Surrogate-model predictions

## zinc-blende GaSb (F-43m), Be on Ga's site next to W on Ga's site
surrogate DFT-HSE06 results
binding energy (positive if they attract) (Be_Ga(-1) + W_Ga(+1) → Be_Ga–W_Ga(0)): 0.22 eV

## AlN, vanadium interstitial defect neighboring hafnium substituting for aluminum
estimated DFT-HSE06 results
binding energy (positive if they attract) (Hf_Al(0) + vanadium_i(-1) → Hf_Al–vanadium_i(-1)): 1.69 eV

## baddeleyite-type HfO2, Mn(i)–B(Hf) complex
ML-estimated DFT-HSE06 results
binding energy (positive if they attract) (B_Hf(-1) + Mn_i(+2) → B_Hf–Mn_i(+1)): 2.43 eV

## 4H-SiC (P63mc), F on C's site next to Te on C's site
ML-DFT-HSE06 results
binding energy (positive if they attract) (Fermi level at the conduction band's bottom): 2.01 eV

## zinc-blende GaAs (F-43m), Ti on Ga's site next to interstitial N
ML-predicted DFT-HSE06 results
binding energy (positive if they attract) (Ti_Ga(0) + N_i(0) → Ti_Ga–N_i(0)): 1.03 eV

## β-Ga2O3 (C2/m), Cu on Ga's site next to Sr on Ga's site
estimated DFT-HSE06 results
binding energy (positive if they attract) (Cu_Ga(+1) + Sr_Ga(0) → Cu_Ga–Sr_Ga(+1)): 0.8 eV

## monoclinic ZrO2 (P2_1/c, #14), Li(Zr)–In(Zr) complex
ML-DFT-HSE06 results
binding energy (positive if they attract) (Fermi level at the conduction band's bottom): -0.4 eV

## C-type Sc2O3, V(O)–Al(Sc) complex
estimated DFT-HSE06 results
binding energy (positive if they attract) (Al_Sc(0) + v_O(-1) → Al_Sc–v_O(-1)): 0.12 eV

## wurtzite GaN (P63mc), interstitial Ga next to interstitial Ga
ML-estimated DFT-HSE06 results
binding energy (positive if they attract) (Ga_i(+2) + Ga_i(+3) → Ga_i–Ga_i(+5)): -2.14 eV

## bixbyite In2O3, V(O)–As(In) complex
ML-DFT-HSE06 results
binding energy (positive if they attract) (between neutral defects): 1.09 eV

## beta-Si3N4 (P63/m), Sc on Si's site next to Y on Si's site
ML-estimated DFT-HSE06 results
binding energy (positive if they attract) (Sc_Si(0) + Y_Si(0) → Sc_Si–Y_Si(0)): 0.49 eV

## cuprite Cu2O, La(Cu)–As(Cu) complex
estimated DFT-HSE06 results
binding energy (positive if they attract) (As_Cu(0) + La_Cu(+2) → As_Cu–La_Cu(+2)): 0.52 eV

## h-BN (P6_3/mmc, #194), Na(i)–In(B) complex
ML-predicted DFT-HSE06 results
binding energy (positive if they attract) (In_B(0) + Na_i(0) → In_B–Na_i(0)): 1.93 eV

## corundum (Al2O3), Li(Al)–Fe(Al) complex
ML-predicted DFT-HSE06 results
binding energy (positive if they attract) (Fe_Al(0) + Li_Al(-2) → Fe_Al–Li_Al(-2)): 0.26 eV

## rhombohedral LaAlO3 (R-3c), Ca on Al's site next to Hf on Al's site
surrogate DFT-HSE06 results
binding energy (positive if they attract) (Ca_Al(+1) + Hf_Al(+1) → Ca_Al–Hf_Al(+2)): 0.04 eV

## ZnO, Na(i)–In(Zn) complex
estimated DFT-HSE06 results
binding energy (positive if they attract) (In_Zn(+1) + Na_i(+1) → In_Zn–Na_i(+2)): -0.48 eV

## cubic CaF2, P(Ca)–Mn(Ca) complex
ML-estimated DFT-HSE06 results
binding energy (positive if they attract) (between neutral defects): 1.37 eV

## argutite (GeO2), Si(Ge)–Sc(Ge) complex
surrogate DFT-HSE06 results
binding energy (positive if they attract) (Sc_Ge(-1) + Si_Ge(0) → Sc_Ge–Si_Ge(-1)): 0.09 eV

## Si, Ga(Si)–B(Si) complex
ML-predicted DFT-HSE06 results
binding energy (positive if they attract) (B_Si(-1) + Ga_Si(-1) → B_Si–Ga_Si(-2)): -0.45 eV

## HfZrO4 (Pc, #7), Sc(Hf)–As(O) complex, ordered alloy phase
ML-estimated DFT-HSE06 results
binding energy (positive if they attract) (As_O(+7) + Sc_Hf(-1) → As_O–Sc_Hf(+6)): 2.01 eV

## MgO, La(Mg)–F(O) complex
surrogate DFT-HSE06 results
binding energy (positive if they attract) (F_O(+1) + La_Mg(+1) → F_O–La_Mg(+2)): -0.48 eV